crystal & space group & method & result \\
\hline
Cs$_2$NaScF$_6$ & Fm$\bar{3}$m & ML-r²SCAN+SOC & CB spin-splitting coefficient α 0.0000 eV Å \\
CsBeVS3 & C2/m & ML-r2SCAN & ZPVE 45.6 meV atom⁻¹ \\